# Learned estimates of DFT results for real and hypothetical materials (not calculations)

ML-DFT (r2SCAN) run on Sr4Zr7SiO20 (space group C2/m) finished: E_f = -3.55 eV per atom
ML-r²SCAN+rVV10 run on CsLiZn12Cd2 (space group P-62m) finished: E_f = -0.01 eV per atom